KLaTe2 (R-3m), Zr on La's site / ML-DD-RSH-CAM (remark: further charges may be stable) / (+/0) defect level above the top of the valence band 1.91 eV
Ba2SrAs4 (Fdd2), Te on As's site / ML-DD-RSH-CAM (remark: further charges may be stable) / (+/0) defect level above the top of the valence band 0.62 eV